# A fitted model's guesses for known or invented materials

Calculations on titanium in hexagonal close-packed cobalt at 500 K with ML-r2SCAN yield a ΔG_seg at grain boundaries of -0.32 eV. Calculations on vacancy-mediated oxygen self-diffusion in tetragonal FeCoO3 in I41/amd, No. 141 (ion charge: -2, path: the easiest) with ML-r2SCAN+U on a learned potential's paths yield a diffusion barrier of 1.30 eV. Calculations on Te on As's site in AgSnO(AsO4) in C2/c with ML-r2SCAN with HSE06 band edges (remark: further charges may be stable) yield a (+/0) level relative to the valence band maximum of 2.02 eV. With ML-r2SCAN+U and HSE06, we obtain for triclinic BaFe4Ni4O10 in P1, No. 1 an electronic part of the relative permittivity (εel) of 5.21. With ML-r2SCAN+rVV10 with HSE06 band edges, we obtain for monolayer MoSe2 on ZrSiSe (remark: this method failed a lab check) an electron Schottky barrier of 1.19 eV. Calculations on Co36Fe50Ta14 metallic glass with ML-r2SCAN (remark: a learned potential made the glass) yield a mass per unit volume of 9.98 g/cc. With ML-r2SCAN+rVV10, we obtain for a-Te0.86Ta0.14O2.07 (remark: a learned potential made the glass) a mass per unit volume of 5.89 g/cc. With ML-r2SCAN, we obtain for Na3Tl3HgF8 in P-3m1 a formation energy of -2.27 eV/atom.